Calculated results with some random noise added

{"compound": "zinc-blende GaP", "system": "S_P-V_P complex", "method": "approximate HSE06", "remark": "S_P–v_P(-2) can rearrange into a lower defect; S_P–v_P can rearrange into a lower defect; v_P(-3) can rearrange into a lower defect; v_P can rearrange into a lower defect; a lower state of v_P(-3) may be missing", "binding energy of the pair in charge state -2 [eV]": 0.88}
{"compound": "diamond cubic Si", "space_group": "Fd-3m", "system": "substitutional P on the Si site and C substituting for Si on neighbouring sites", "method": "approximate HSE06", "binding energy of the pair in charge state 0 [eV]": -0.35}
{"compound": "alpha-quartz SiO2", "system": "C-on-Si substitution paired with a vacancy on the O sublattice at nearest-neighbour distance", "method": "approximate HSE06", "remark": "C_Si–v_O(0) may not be converged; C_Si–v_O(0) has rearranged away from the named sites", "complex binding energy for total charge 0 [eV]": 0.92}
{"compound": "diamond-cubic Ge", "space_group": "Fd-3m", "system": "Bi on the Ge sublattice with a vacancy left by a missing Ge atom as its nearest neighbour", "method": "approximate HSE06", "fixed-charge binding energy for Bi_Ge(+1) + v_Ge(-4) → Bi_Ge–v_Ge(-3) [eV]": 2.58}